formula	space group	case	theory	ionization energy [eV]
SbF<sub>3</sub>(001)	Ama2, #40	from the bulk band edges	ML-HSE06	8.42
HfThGe8Pb2O24	Cc	(010) surface, from the bulk band edges	ML-r2SCAN	8.25
BaGe4O9	C2	(111) surface, from the bulk band edges	ML-r2SCAN	7.73
CaAg2S2	P-6m2	(0001) surface, from the bulk band edges	ML-r2SCAN	5.02